ML estimates for possibly hypothetical materials:

When a neutral yttrium vacancy defect (Vac$_{\mathrm{Y}}$) in Sr$_{3}$Y$_{2}$P$_{4}$ in C2/m, No. 12 (Y-rich chemical potentials) is calculated with ML-r²SCAN, the E$_{form}$ is 4.96 eV. When a neutral nitrogen vacancy defect (Vac$_{\mathrm{N}}$) in LiMo$_{2}$N$_{3}$ in P6$_{3}$/mmc, No. 194 (N-rich chemical potentials) is calculated with ML-r²SCAN, the E$_{form}$ is 2.10 eV.